ML estimates for materials that may not exist (not calculations).

(ZrO₂)₀.₅₉₆(Al₂O₃)₀.₂₄₂(TiO₂)₀.₁₆₁ glass | ML-r2SCAN+rVV10 (remark: a learned potential made the glass) | Young's modulus 143 GPa